Estimated by a model fitted to DFT

hexagonal lanthana [P-3m1], defect pair of a N dopant on an O site and Ni at an interstitial site (N_{O}–Ni_{i}); surrogate HSE06; binding energy (positive if they attract) (N_O(0) + Ni_i(+2) → N_O–Ni_i(+2)) 0.55 eV